Estimates for ideal, clean interfaces

When Y5Ge3(10-10) on a Ti(0001) substrate is calculated with ML-r²SCAN+rVV10, the ideal work of separation is 3.1 J/m^2.